This document contains no calculations or measurements, only machine-learned estimates of what each named method would give. Some random noise has been added.

ML-r2SCAN best-site segregation energy (interface minus semiconductor interior) for a single Se atom replacing Si at the Si(001) face beneath a layer of amorphous HfTiO4 (remark: an idealized interface; a learned potential made the glass): -1.2 eV.
For a system consisting of Al on Si(111) with an interstitial Sc atom at the interface (remark: an idealized interface), the ML-r2SCAN interfacial segregation energy (energy at the preferred interface site, taking the semiconductor interior as zero) is -3.02 eV.
Evaluating the segregation energy (final minus initial energy as the dopant leaves the semiconductor interior for the best interface site) for S on a host lattice site in the interfacial region of Pt3Ga/Si(001) (remark: an idealized interface) with ML-r2SCAN gives about -1.99 eV.
The table lists the ML-r2SCAN interfacial dopant segregation energy for interstitial Ta at the plane of contact between ZrSi2 (C49) and Ge(001) (remark: an idealized interface) as -2.9 eV.
Note that the ML-r2SCAN bulk-to-interface transfer energy (dopant energy at the best interface site minus that in the semiconductor) for the N_i defect at the interface between NiSi2 and Si(110) (remark: an idealized interface) is -2.0 eV.
For an interstitial Ta atom at the interface that Si(001) forms with amorphous Hf0.6Mg0.4O1.6 (remark: an idealized interface; a learned potential made the glass), the dopant segregation energy (positive if the dopant prefers the semiconductor interior to every interface site) at the ML-r2SCAN level of theory is about -0.12 eV.
What does ML-r2SCAN give for the segregation energy per dopant atom of C on the Si sublattice at the interface between amorphous Al0.5Ca0.5O0.91N0.23 and Si3Ge(001) (remark: an idealized interface; a learned potential made the glass)? -1.05 eV.
The ML-r2SCAN functional places the solute segregation energy (energy with the dopant at its preferred interface site less that with it in the semiconductor) for a single Fe interstitial at the interface of Sr5Ge3 on SiGe(001) (remark: an idealized interface) at -1.2 eV.
